ML-r2SCAN+U+rVV10 gives monoclinic FePdCl₆ (C2/c) (at 300 kelvin) a lattice thermal conductivity without isotope scattering of 2.46 W/mK. ML-r2SCAN+rVV10 predicts that tetragonal MgCa₃Se₄ (P4/mmm) (remark: without LO-TO splitting) has a maximum zone-center phonon frequency (no LO-TO splitting) of 253 cm⁻¹. ML-r2SCAN+rVV10 gives monolayer Bi2Se3 on TaS2 an unrelaxed work of separation W_sep of 0.27 J/m². ML-r2SCAN+rVV10 predicts that a-P₆₃C₃₇ (mass density 1.886 g cm⁻³) (remark: a learned potential made the glass) has a Young's modulus of 80 GPa. ML-DFT-r2SCAN gives amorphous 44.3Al₂O₃·19.7Y₂O₃·36.1SiO₂ (remark: a learned potential made the glass) an E_form of -3.26 eV per atom. ML-DFT-HSE06 predicts that the (1 1 0) facet of orthorhombic Ba₂SrTi₃O₉ (Cmm2) (from the bulk band edges) has an IP of 6.56 eV. ML-HSE06, on the structure from r2SCAN gives monoclinic MnV₃O₉ (C2/c) an ε∞ (HSE06) of 4.08. ML-DFT-r2SCAN gives Si3Ga on amorphous HfO2 (remark: a learned potential made the glass) an unrelaxed work of separation of 1.86 J/m². ML-r2SCAN+U predicts that the (10-10) surface of Ba4Ni3O9 (P321) has an IP of 3.36 eV. ML-r2SCAN with HSE06 band edges predicts that N on O's site in Li2GeO3 (Cmc21) (remark: further charges may be stable) has a charge-state transition level (0/−) referenced to the VBM of 2.38 eV. ML-DFT-r2SCAN predicts that the PdGa₅–Si(100) interface has an interface energy E_int of 0.67 J/m². an ML model of a dielectric-dependent hybrid + spin-orbit coupling gives K0.5Ag0.5TaO3/BaTiO3 on GdScO3(001) (remark: this method failed a lab check) a valence band lineup (K₀.₅Ag₀.₅TaO₃ measured from BaTiO₃) of -0.08 eV. ML-DFT-HSE06 predicts that triclinic In₂Ga₂TeS₃Br₄ (P1) has a predicted electronic band gap of 3.00 eV. ML-DFT-r2SCAN predicts that the (131) surface of TmNiGe2 (Cmcm) has a WF of 4.18 eV. ML-r2SCAN+rVV10 predicts that Au12H18Br2 (P21/c) has an effective mass of electrons of 0.50 m0. ML-r2SCAN+rVV10 with HSE06 band edges predicts that Pd(111) on LaPO4(001) (monazite structure) has an n-type Schottky barrier of 3.96 eV. ML-r2SCAN+rVV10 with HSE06 band edges gives Ga(010) on NaF(110) (rock salt structure) an n-type Schottky barrier of 3.01 eV. ML-r2SCAN+rVV10 gives a film of trigonal Nd₂O₂Se(011̄1) on cubic BaO(100) (remark: this method failed a lab check) a work per unit area to separate the interface into two free surfaces of 0.73 J/m². an ML model of the study of a defect (r2SCAN+rVV10, against HSE06's band edges) gives a substitutional lithium impurity at the mercury site (LiHg) in trigonal mercury selenide (HgSe) (P3₂21) (remark: further charges may be stable) a ΔHf of the defect at EF = E_VBM + Eg/2 in its most favorable growth limit of 0.32 eV. ML-r2SCAN+D3 gives a-Ge₃₀Si₂₄As₁₉Se₂₀S₇ (remark: a learned potential made the glass) a predicted band gap excluding tail states of 1.42 eV. ML-DFT-r2SCAN gives the neutral oxygen vacancy (VO) in orthorhombic strontium yttrium oxide (SrY₂O₄) (Cmcm) (O-rich conditions) a defect formation enthalpy ΔHf of 6.92 eV. ML-DFT-r2SCAN predicts that the Al(Y) alloy at 650 K has a ΔG_seg (bulk → GB) of -0.92 eV. ML-DFT-PBEsol predicts that cubic Al₇N₈ (P4̄3m) has a bulk modulus K of 188 GPa. ML-DFT-r2SCAN gives tetragonal BaCu₂O₂ (I4₁/amd) a bulk modulus K of 74 GPa. ML-HSE06 + spin-orbit coupling predicts that In0.625Al0.0625Ga0.3125As0.8125Sb0.1875/Al0.5Ga0.5As0.5Sb0.5 on In0.625Al0.375As(001) (remark: this method failed a lab check) has a valence band lineup (In₀.₆₂₅Al₀.₀₆₂₅Ga₀.₃₁₂₅As₀.₈₁₂₅Sb₀.₁₈₇₅ measured from Al₀.₅Ga₀.₅As₀.₅Sb₀.₅) of 0.07 eV. ML-r2SCAN+rVV10 predicts that K(110) on NbB(010) (CrB structure) (remark: this method failed a lab check) has a reversible work per unit area to separate the interface into two free surfaces of 0.87 J/m². ML-r2SCAN+rVV10 with HSE06 band edges gives a film of hexagonal Mg(0001) on hexagonal Sc₂O₂S(0001) (remark: this method failed a lab check) an n-type Schottky barrier of 0.43 eV. ML-DFT-r2SCAN gives the BePd–ZnTe(001) interface an interface energy E_int of 0.93 J/m². ML-DFT-r2SCAN gives the WIr–AlN(0001) interface an interface energy E_int of 2.78 J/m². ML-DFT-r2SCAN gives the ZrCr₂–BeTe(110) interface an interface energy E_int of 0.40 J/m². ML-r2SCAN+rVV10 gives the HfSiS–1L ZrNCl interface an unrelaxed work of separation W_sep of 0.24 J/m². ML-DFT-r2SCAN gives the (21-1) surface of PbSb2 (C2/m) a surface energy γ of 0.30 J/m².